Compound	Space group	Case	Method	Remark	Result
amorphous Si–Ge–O (27.3 at.% Si, 6 at.% Ge and 66.7 at.% O)	-	-	ML-r2SCAN+rVV10	a learned potential made the glass	density 2.49 g/cm³
SrSn₀.₅Zr₀.₅O₃/K₀.₅Ag₀.₅Nb₀.₇₅Sb₀.₂₅O₃ on a (001) SrHf₀.₅Ge₀.₅O₃ substrate	-	-	an ML model of a dielectric-dependent hybrid + SOC	this method failed a lab check	hole barrier from the first layer into the second -0.78 eV
In₂CuO₄	#227	tin replacing indium (Sn_In)	ML-HSE	further charges may be stable	transition level above valence band (+1/0) 1.95 eV
I4/mcm W5Si3(100) on P63/mmc Ru(0001), fit 3	-	-	ML-r2SCAN+rVV10	this method failed a lab check	work of separation 4.18 J/m²
RuPr₃Cl₃	#160	-	ML-r2SCAN+rVV10	4f levels left out	predicted band gap 0.05 eV
Sn₂Mg₃Sr	#26	-	ML-r²SCAN	-	formation energy -0.44 eV/atom
Sr3Cu2Br2O4	I4/mmm	-	ML-r2SCAN+rVV10	-	predicted band gap 0.38 eV
amorphous In59Ge19Ti12Sn10 oxide	-	-	ML-r2SCAN+rVV10	a learned potential made the glass	density 6.10 g/cm³